Surrogate-model predictions

Q: What does estimated r2SCAN+rVV10 give for the NbRu(110) [P4/mmm]/CuAl2(110) [I4/mcm] interface?
A: The work of separation W_sep is 3.81 J/m².

Q: What does estimated r2SCAN+rVV10 give for the Ni2In3(01-11) [P-3m1]/MgSb2O6(100) [P4_2/mnm] interface (remark: this method failed a lab check: work of separation)?
A: The work of separation W_sep is 1.27 J/m².

Task: estimate the estimated r2SCAN+rVV10 result for the Nb3Sn(100) [Pm-3n]/HgIn(01-12) [R-3m] interface.
Answer: work of separation W_sep 2.3 J/m²

Q: What does estimated r2SCAN+rVV10 give for the Ce(111)/orthorhombic perovskite-structured YAlO3(100) interface (remark: this method failed a lab check: a work of adhesion's change between two substrates)?
A: The work of separation W_sep is 1.87 J/m².

Q: What does estimated r2SCAN+rVV10 give for the LiPd(10-10) [P-6m2]/CaTi2O4(021) [Cmcm] interface?
A: The work of separation W_sep is 3.11 J/m².

Task: estimate the estimated r2SCAN+rVV10 result for the Sb2Te(0001) [P-3m1]/YGe3(010) [Cmcm] interface.
Answer: work of separation W_sep 1.46 J/m²

Q: What does estimated r2SCAN+rVV10 give for Pm-3m HfRu(110) on Fm-3m PbSe(100) (remark: this method failed a lab check: work of separation)?
A: The work of separation W_sep is 2.08 J/m².

Q: What does estimated r2SCAN+rVV10 give for the Yb(111) [Fm-3m]/BAs(111)B [F-43m] interface (remark: this method failed a lab check: work of separation)?
A: The work of separation W_sep is 2.19 J/m².

Q: What does estimated r2SCAN+rVV10 give for the BaMoO4(101) [I4_1/a]/Mg2PN3(100) [Cmc2_1] interface?
A: The work of separation W_sep is 1.1 J/m².

Task: estimate the estimated r2SCAN+rVV10 result for P63mc ZnS(0001)A on R-3m NaYS2(0001).
Answer: work of separation W_sep 0.27 J/m²

Task: estimate the estimated r2SCAN+rVV10 result for the LaMg3(100) [Fm-3m]/Cs2PbCl6(100) [Fm-3m] interface (remark: this method failed a lab check: work of separation).
Answer: work of separation W_sep 1.97 J/m²

Task: estimate the estimated r2SCAN+rVV10 result for the Cr3C2(001) [Pnma]/CaZn2As2(0001) [P-3m1] interface (remark: this method failed a lab check: work of separation).
Answer: work of separation W_sep 2.21 J/m²

Task: estimate the estimated r2SCAN+rVV10 result for Cmcm Hf3AlN(001) on C2/m NiPS3(001) (remark: this method failed a lab check: work of separation).
Answer: work of separation W_sep 2.64 J/m²

Task: estimate the estimated r2SCAN+rVV10 result for the MoN(11-20) [P6_3mc]/MoO2(10-1) [P2_1/c] interface.
Answer: work of separation W_sep 3 J/m²

Task: estimate the estimated r2SCAN+rVV10 result for the BaSiN2(010) [Cmce]/CaS(100) [Fm-3m] interface.
Answer: work of separation W_sep 0.36 J/m²

Q: What does estimated r2SCAN+rVV10 give for the NdCd(110) [Pm-3m]/Ge2ON2(110) [Cmc2_1] interface (remark: this method failed a lab check: work of separation)?
A: The work of separation W_sep is 2.54 J/m².

Q: What does estimated r2SCAN+rVV10 give for the NbTe4(100) [P4/mcc]/SrY2O4(001) [Pnma] interface (remark: this method failed a lab check: work of separation)?
A: The work of separation W_sep is 0.62 J/m².

Q: What does estimated r2SCAN+rVV10 give for the TaIr3(100) [Pm-3m]/GaAs(100) [F-43m] interface (remark: this method failed a lab check: work of separation)?
A: The work of separation W_sep is 3.86 J/m².

Task: estimate the estimated r2SCAN+rVV10 result for the GaS(0001) [P6_3/mmc]/B6P(10-11) [R-3m] interface.
Answer: work of separation W_sep 1.03 J/m²

Task: estimate the estimated r2SCAN+rVV10 result for the BaSi2O5(100) [Pnma]/CdAs2(100) [I4_122] interface.
Answer: work of separation W_sep 0.88 J/m²

Task: estimate the estimated r2SCAN+rVV10 result for the Sn(100)/MnP-structured NiSi(011) interface (remark: this method has passed no lab check, and failed one on pairs that react).
Answer: work of separation W_sep 1.79 J/m²

Task: estimate the estimated r2SCAN+rVV10 result for the MgS(100) [Fm-3m]/C(110) [Fd-3m] interface.
Answer: work of separation W_sep 0.69 J/m²

Task: estimate the estimated r2SCAN+rVV10 result for the AlN(10-10) [P6_3mc]/LaP(100) [Fm-3m] interface.
Answer: work of separation W_sep 1.11 J/m²

Q: What does estimated r2SCAN+rVV10 give for the Fe2B(001) [I4/mcm]/Ti5Se4(100) [I4/m] interface?
A: The work of separation W_sep is 2.11 J/m².